Predictions of a model fitted to DFT for possibly hypothetical materials

| Compound | Symmetry | Case | Method | Remark | Result |
|---|---|---|---|---|---|
| BaHf0.25Sn0.75O3/La0.5Bi0.5YO3 heterojunction, pseudomorphic on BaSnO3(001) | - | - | an ML model of a dielectric-dependent hybrid with spin–orbit coupling | this method failed a lab check | conduction band discontinuity ΔEc (positive if higher in La0.5Bi0.5YO3) 1.2 eV |
| cubic K4O18Pu3Rb2U3 | Fm-3m | - | ML-r2SCAN meta-GGA | - | mh 4 m₀ |
| glassy Ge–Se–S (19 at.% Ge, 9 at.% Se and 72 at.% S) | - | - | ML-r2SCAN+D3 | a learned potential made the glass | formation energy E_f -0.1 eV/atom |
| hexagonal ordered K0.75Li0.25Si | P6_3mc | - | ML-r2SCAN meta-GGA | - | electron effective mass m* 0.8 m₀ |
| glassy Ta0.7Bi0.2W0.06Al0.04Ox | - | - | ML-r2SCAN+rVV10 | a learned potential made the glass | Young's modulus 76 GPa |
| monoclinic HfRhTi4 | C2/m | (110) surface plane | ML-RPBE | - | RPBE-calculated adsorption energy E_ads for OH -2.1 eV |
| orthorhombic Ga2PtSr | Cmcm | (111) surface plane | ML-r2SCAN meta-GGA | - | work function 3.4 eV |
| orthorhombic CrLaO6Pt | P2_12_12_1 | carriers: electrons | ML-HSE06 with spin-orbit coupling where it matters | - | electron effective mass m* 6 m₀ |
| film of CuAu(101) on Li2O(110) (antifluorite structure) | - | - | ML-r2SCAN+rVV10 with HSE06 band edges | - | Schottky barrier Φn 4.0 eV |
| TiPbO4 | I41/amd | - | ML-r2SCAN meta-GGA | - | optical dielectric constant calculated with r2SCAN 6.3 |
| monoclinic As4Ca4Sn | P2_1 | temperature: 300 | ML-r2SCAN+rVV10 | - | r2SCAN-BTE orientationally averaged lattice thermal conductivity at room temperature in the isotopically pure limit 1.3 W/(m K) |
| a-Al2O3 with a crystalline Nb3V metal gate, with 7 O/nm² at the interface | - | - | ML-r2SCAN meta-GGA | a learned potential made the glass; this method failed a lab check | Φm,eff 4.3 eV |
| cubic SrSe (strontium selenide) | Fm-3m | (100) surface plane | ML-r2SCAN+rVV10 | - | ionization energy 4.8 eV |
| Nb(110) contact to monolayer α-In2Se3 (octahedral In down) | - | - | ML-r2SCAN+rVV10 | - | unrelaxed work of separation W_sep 5.9 J/m² |
| monoclinic Ni11Pt3 | C2/m | (11-1) surface plane | ML-r2SCAN meta-GGA | - | work function 4.6 eV |
| In3WN5 | Pnma | - | ML-GGA-PBEsol | - | shear modulus G 52 GPa |